Within ML-HSE06, amorphous Y49Ga32Ta19 oxynitride with 23% N (remark: a learned potential made the glass) is found to have a predicted bandgap with tail states of 3.90 eV.

amorphous Ge12Si20Se46Te22 was studied in ML-HSE06 (remark: a learned potential made the glass), where its predicted energy gap excluding band tails equals 2.06 eV.

Within ML-HSE06, As0.34Se0.31Te0.21Si0.14 glass (remark: a learned potential made the glass) is found to have a predicted energy gap excluding band tails of 1.95 eV.

tellurium aluminum oxynitride glass (Al/(Te+Al) = 0.09, N/(N+O) = 0.27) was studied in ML-r2SCAN (remark: a learned potential made the glass), where its predicted bandgap with tail states equals 1.89 eV.

Within ML-HSE06, silicon tantalum aluminum oxynitride glass (Ta/(Si+Ta+Al) = 0.42, Al/(Si+Ta+Al) = 0.15, N/(N+O) = 0.35) (remark: a learned potential made the glass) is found to have a predicted bandgap with tail states of 3.38 eV.

Within ML-HSE06, amorphous Sr48Se33Al19 oxynitride with 37% N (remark: a learned potential made the glass) is found to have a predicted bandgap with tail states of 3.42 eV.

silicon titanium aluminum oxynitride glass (Ti/(Si+Ti+Al) = 0.35, Al/(Si+Ti+Al) = 0.13, N/(N+O) = 0.37) was studied in ML-r2SCAN (remark: a learned potential made the glass), where its predicted bandgap with tail states equals 1.97 eV.

Te0.39Ge0.24As0.22Si0.08Se0.07 glass was studied in ML-r²SCAN+D3 (remark: a learned potential made the glass), where its predicted energy gap excluding band tails equals 1.11 eV.